Surrogate-model predictions

crystal  functional  remark  interfacial work of separation [J m⁻²]
Pm-3m ScF3(110)/I4mm BaSrTi2O6(100) [perovskite (110)] interface  ML-predicted r²SCAN+rVV10  -  2.15
Cmcm Fe3Al2Si4(010) on Pm-3m Pd3Sn(111)  ML-predicted r²SCAN+rVV10  -  3
P63/mmc Hf(10-11)/Pmmn RuB2(001) interface  ML-predicted r²SCAN+rVV10  -  5.18
Fm-3m HoTe(100) on P4/nmm LaOF(100)  ML-predicted r²SCAN+rVV10  this method failed a lab check: work of separation  0.82